* orthorhombic Y3BaAs (No. 51): ML-r2SCAN+rVV10 plasma frequency along the direction where it is lowest 0.78 eV
* Ba2Mg3Ga4 (Cmce): ML-r2SCAN meta-GGA plasma frequency along the direction where it is lowest 2.38 eV
* orthorhombic Sr8Ag2Sn (No. 43): ML-r2SCAN meta-GGA plasma frequency along the direction where it is lowest 1.35 eV
* tetragonal Au4CuSn2Bi (No. 139): ML-r2SCAN meta-GGA plasma frequency along the direction where it is lowest 7.06 eV
* Ni8SbTe2 (C2/m): ML-r2SCAN meta-GGA plasma frequency along the direction where it is lowest 2.50 eV
* orthorhombic BaLaAl2Ge (No. 63): ML-r2SCAN meta-GGA plasma frequency along the direction where it is lowest 1.05 eV
* tetragonal Fe4Co6Ge5Sb5P5 (No. 107): ML-r2SCAN meta-GGA plasma frequency along the direction where it is lowest 0.95 eV
* tetragonal BaPtRhAl2 (No. 107): ML-r2SCAN meta-GGA plasma frequency along the direction where it is lowest 3.59 eV
* orthorhombic Gd4Mg6Co15Ni7 (No. 71): ML-r2SCAN meta-GGA plasma frequency along the direction where it is lowest 2.50 eV
* orthorhombic SrAuGa3 (No. 63): ML-r2SCAN meta-GGA plasma frequency along the direction where it is lowest 4.92 eV
* Ag4Te2SeS5 (Amm2): ML-r2SCAN+rVV10 plasma frequency along the direction where it is lowest 0.61 eV
* rhombohedral YZrRu6B4 (No. 166): ML-r2SCAN meta-GGA plasma frequency along the direction where it is lowest 3.20 eV